Estimated by a model fitted to DFT

1. monoclinic ordered Hf0.5Zr0.5O2 in Pc, no. 7, Cu_i–N_O complex, an ordered alloy: ML-estimated HSE06 (remark: shallow levels aren't counted) transition level below conduction band (0/-2) 0.56 eV
2. sapphire (Al2O3), Sn_Al–B_Al complex: ML-HSE06 (remark: shallow levels aren't counted) transition level below conduction band (-1/-3) 0.66 eV
3. 4H-CSi in P63mc, no. 186, F_Si–As_Si complex: ML-estimated HSE06 (remark: shallow levels aren't counted) transition level below conduction band (+3/+2) 3.09 eV
4. monoclinic O2Zr in P21/c, no. 14, F_i–Ag_Zr complex: ML-predicted HSE06 (remark: shallow levels aren't counted) transition level below conduction band (-2/-4) 2.76 eV
5. monoclinic HfO2 in P21/c, I on O's site next to Sr on Hf's site: ML-HSE06 (remark: shallow levels aren't counted) transition level below conduction band (-1/-3) 0.3 eV
6. β-N4Si3, Zn_Si–Ti_Si complex: ML-estimated HSE06 (remark: shallow levels aren't counted) transition level below conduction band (-2/-3) 0.87 eV
7. gallium arsenide GaAs, Cu_i–Ba_Ga complex: ML-HSE06 (remark: shallow levels aren't counted) transition level below conduction band (+1/0) 1.21 eV
8. antiferrodistortive O3SrTi, Mg_Sr–Cu_Sr complex: ML-predicted HSE06 (remark: shallow levels aren't counted) transition level below conduction band (+2/+1) 2.98 eV
9. aluminum nitride AlN, pair made of interstitial vanadium and O substituting for N: ML-HSE06 (remark: shallow levels aren't counted) transition level below conduction band (+3/+2) 3.65 eV
10. rutile GeO2 in P42/mnm, Al on Ge's site next to Si on O's site: ML-predicted HSE06 (remark: shallow levels aren't counted) transition level below conduction band (-1/-2) 0.51 eV
11. aluminum arsenide AlAs, Na_Al–Mg_Al complex: surrogate HSE06 (remark: shallow levels aren't counted) transition level below conduction band (-2/-3) 0.87 eV
12. c-In2O3, W_In–P_In complex: ML-HSE06 (remark: shallow levels aren't counted) transition level below conduction band (+5/+3) 0.99 eV
13. α-quartz SiO2 in P3221, Sb on Si's site next to Zn on Si's site: ML-estimated HSE06 (remark: shallow levels aren't counted) transition level below conduction band (0/-1) 5.83 eV